# Estimates from a network trained on simulations

[ML-DFT (r2SCAN)] Zr3RuC (zirconium ruthenium carbide) (space group Cm): resistivity at 300 K = 104 μΩ cm
[ML-DFT-PBEsol] intermetallic Ba2ZnSn3 (space group I4/mmm): resistivity at 300 K = 77 μΩ cm
[ML-DFT (r2SCAN)] ordered HfGe0.5Si0.5 (space group Amm2): resistivity at 300 K = 21.2 μΩ cm
[ML-DFT (r2SCAN)] NbRuTe2 (niobium ruthenium telluride) (space group P2_1/c): resistivity at 300 K = 189 μΩ cm
[ML-DFT (r2SCAN)] B6Sc3Si (space group Pmma): resistivity at 300 K = 18.4 μΩ cm
[ML-DFT (r2SCAN)] LaRh2As2 (lanthanum rhodium arsenide) (space group I4/mmm): resistivity at 300 K = 66 μΩ cm
[ML-DFT (r2SCAN)] TaIn2Mo3Se3S3 (space group Cmmm): resistivity at 300 K = 156 μΩ cm
[ML-DFT (r2SCAN)] Hf3MgRh2C2 (space group Immm): resistivity at 300 K = 22.3 μΩ cm
[ML-DFT (r2SCAN)] intermetallic SmRu2Ga2 (space group Fddd): resistivity at 300 K = 84 μΩ cm
[ML-DFT-PBEsol] BNSb6Ti6V4 (space group I-4m2): resistivity at 300 K = 110 μΩ cm
[ML-DFT (r2SCAN)] Y3HgS (yttrium mercury sulfide) (space group Pnma): resistivity at 300 K = 98 μΩ cm
[ML-DFT (r2SCAN)] Heusler Ag2InNd: resistivity at 300 K = 27.9 μΩ cm
[ML-DFT (r2SCAN)] Ba3Ru10O18 (barium ruthenium oxide) (space group C2/m): resistivity at 300 K = 161 μΩ cm
[ML-DFT (r2SCAN)] Sc3Ni3Ga (space group Cmcm): resistivity at 300 K = 48 μΩ cm
[ML-PBEsol+SOC] intermetallic Cr7Mn (space group R-3m): resistivity at 300 K = 41.6 μΩ cm
[ML-DFT (r2SCAN)] Ti4FeAl2O (space group P-3m1): resistivity at 300 K = 88 μΩ cm
[ML-DFT (r2SCAN)] Sc4HfN4 (scandium hafnium nitride) (space group I4/m): resistivity at 300 K = 25.1 μΩ cm
[ML-DFT-PBEsol] ZrCo2 (space group P63/mmc): resistivity at 300 K = 73 μΩ cm
[ML-PBEsol+SOC] Hf2BiSe2 (hafnium bismuth selenide) (space group I4/mmm): resistivity at 300 K = 39.8 μΩ cm
[ML-PBEsol+SOC] HfCuSb2 (hafnium copper antimonide) (space group P4/nmm): resistivity at 300 K = 28.3 μΩ cm
[ML-DFT (r2SCAN)] Sr2AuSi3 (space group Pnnm): resistivity at 300 K = 51 μΩ cm
[ML-DFT (r2SCAN)] intermetallic Y2Zn17 (space group R-3m): resistivity at 300 K = 15.6 μΩ cm
[ML-PBEsol+SOC] ordered Sr0.75Ca0.25Rh2 (space group R3m): resistivity at 300 K = 55 μΩ cm
[ML-DFT (r2SCAN)] intermetallic Au3Sn4 (space group R-3m): resistivity at 300 K = 15.6 μΩ cm
[ML-PBEsol+SOC] Ta3Te2 (tantalum telluride) (space group I4/mmm): resistivity at 300 K = 34.3 μΩ cm
[ML-DFT (r2SCAN)] Hf2Ta2C3 (hafnium tantalum carbide) (space group C2/m): resistivity at 300 K = 19.0 μΩ cm
[ML-DFT (r2SCAN)] intermetallic Rh7Bi (space group F-43m): resistivity at 300 K = 27.5 μΩ cm
[ML-DFT-PBEsol] V4IrGaC2 (vanadium iridium gallium carbide) (space group Pmma): resistivity at 300 K = 43.8 μΩ cm
[ML-DFT (r2SCAN)] intermetallic WMnFeAl (space group F-43m): resistivity at 300 K = 28.4 μΩ cm
[ML-DFT (r2SCAN)] Ni9Ga2Ge (nickel gallium germanide) (space group C222_1): resistivity at 300 K = 21.9 μΩ cm
[ML-DFT-PBEsol] intermetallic Mg3MnBi8 (space group P6_3/mmc): resistivity at 300 K = 69 μΩ cm
[ML-DFT (r2SCAN)] C3La4N3Sr4Y2 (space group P6_3/mmc): resistivity at 300 K = 56 μΩ cm